A fitted model's guesses for known or invented materials (not calculations)

formula; space group; system; method; surface energy σ [J/m²]
In2Pb2S36SeSn16; P-1, No. 2; (11-1) slab; ML-r2SCAN+rVV10; 0.39